Output of a DFT surrogate for materials that may not exist:

ML-r²SCAN predicts that Rb3GePbI5Br2 (space group I4/mmm, No. 139) has a r2SCAN gap without the coupling of 1.6 eV.